Estimated by a model fitted to DFT

P42/mnm TaO2(101) on P42/mnm SnO2(101); surrogate r²SCAN+rVV10 (remark: this method failed a lab check: work of separation); interface separation energy 3.81 J/m2